These calculated values have been blurred a little, so none is exact

approximate HSE06 gives a pair made of O replacing N and an Al vacancy in w-AlN (remark: v_Al can rearrange into a lower defect) a binding energy (O_N (q = +1) + V_Al (q = -1) -> (O_N-V_Al) (q = 0), positive if bound) of 1.97 eV.
approximate HSE06 predicts that a pair made of Ti replacing Si and an interstitial H atom in 4H-SiC has a binding energy (Ti_Si (q = 0) + H_i (q = +1) -> (Ti_Si-H_i) (q = +1), positive if bound) of 0.87 eV.